Neural-network predictions for materials that may not exist (not first-principles results):

With ML-r2SCAN, we obtain for Nd(HF)(ScF4)2F (space group P21/m) an electron effective mass of 8.6 m0.

With ML-r²SCAN+U, we obtain for monoclinic CsK2AlO3 (space group #12) an electron effective mass of 0.42 m0.